Estimated by a model fitted to DFT

When a defect pair of Co in an interstitial position and Fe in an interstitial position (Co_{i}–Fe_{i}) in silicon-I is calculated with estimated HSE06, the Eb (positive = bound) for neutral defects is 0.34 eV. We ran ML-predicted HSE06 on Ba on C's site next to interstitial C in 4H-SiC [P63mc] and found that its Eb (positive = bound) for Fermi energy at the valence band edge is 0.99 eV. When a defect pair of La at the Ga position and La at the Ga position (La_{Ga}–La_{Ga}) in beta-gallium(III) oxide [C2/m] is calculated with surrogate HSE06 (remark: shallow levels aren't counted), the (+1/0) donor level above the valence band is 0.66 eV. We ran ML-predicted HSE06 on Cd on Ti's site next to Mo on Sr's site in tetragonal SrTiO3 [I4/mcm] (remark: shallow levels aren't counted) and found that its (+3/+2) triple donor level above the valence band is 0.44 eV.